Surrogate-model predictions

compound  space group  system  method  remark  result
beta-Ga2O3  -  Fe at an interstitial site immediately neighbouring F occupying one O site  surrogate HSE06  -  binding energy (positive if they attract) (F_O(+1) + Fe_i(+1) → F_O–Fe_i(+2)) -0.45 eV
alpha-quartz SiO2  -  As at a Si site paired with interstitial Cu  ML-HSE06  -  binding energy for As_Si(-1) + Cu_i(-1) → As_Si–Cu_i(-2) 0.26 eV
rutile SnO2  P42/mnm  nearest-neighbor pair of Zn at a Sn site and a Lu atom occupying a Sn site  estimated HSE06  shallow levels aren't counted  transition level above valence band (+1/0) 0.39 eV
hafnon (HfSiO4)  -  Sr on the Si sublattice and an empty Hf lattice site on neighbouring sites  ML-HSE06  shallow levels aren't counted  -4/-5 level relative to the VBM 3.53 eV
4H-SiC  -  V_Si defect and one Ag atom in place of a host C atom on neighbouring sites  ML-predicted HSE06  shallow levels aren't counted  ε(+2/+1) referenced to the valence band edge 0.07 eV
wurtzite AlN  P63mc  complex of Be at an Al site and Ni in place of one Al atom  ML-predicted HSE06  -  fixed-charge binding energy (q = -2) -0.42 eV
germanium  -  first-neighbour pair formed by substitutional As on the Ge site and one N atom in an interstitial position  surrogate HSE06  -  reaction energy gain for As_Ge(+1) + N_i(0) → As_Ge–N_i(+1) 0.23 eV
monoclinic HfO2  -  Na at a Hf site next to a F atom at an interstitial site  surrogate HSE06  -  binding energy of the pair in charge state -2 1.63 eV
zinc-blende ZnS  F-43m  Ag on Zn's site next to Ga on Zn's site  ML-HSE06  -  E_B (neutral) 3.13 eV
alpha-SnO  P4/nmm  nearest-neighbor pair of a C interstitial and C on the O site  ML-estimated HSE06  -  binding energy (positive if they attract) (C_O(0) + C_i(+2) → C_O–C_i(+2)) 1.73 eV
zinc-blende ZnSe  -  1NN complex of a vacancy on the Zn sublattice with Be occupying one Zn site  estimated HSE06  -  binding energy for E_F pinned at the conduction band's bottom 0.06 eV
rutile GeO2  -  substitutional Cl on the O site next to substitutional S on the O site  ML-predicted HSE06  -  neutral binding energy 0.19 eV
monoclinic ZrO2  -  N_i-Na_i pair  ML-estimated HSE06  shallow levels aren't counted  transition level below conduction band (0/-1) 1.85 eV
orthorhombic Si2N2O  -  O interstitial as a nearest neighbour of an interstitial O atom  ML-estimated HSE06  -  binding energy (positive if they attract) (O_i(-2) + O_i(-2) → O_i–O_i(-4)) -1.44 eV
zinc-blende SiGe  -  nearest-neighbor pair of beryllium on the germanium site and an arsenic atom occupying a silicon site, an ordered alloy  ML-predicted HSE06  -  binding energy for all-neutral constituents 2.06 eV
h-BN  P63/mmc  Br_N-O_N complex  ML-HSE06  shallow levels aren't counted  +1/0 level relative to the VBM 4.59 eV